| crystal | method | unrelaxed work of adhesion [J m⁻²] |
|---|---|---|
| ML HfSe2 supported on In(101) | ML-r²SCAN+rVV10 | 0.48 |
| ML PtTe2 supported on Au(111) | ML-r²SCAN+rVV10 | 0.94 |
| ML ZrS2 supported on PdTe2 | ML-r²SCAN+rVV10 | 0.26 |
| ML InSe supported on Cu3Au(111) | ML-r²SCAN+rVV10 | 0.65 |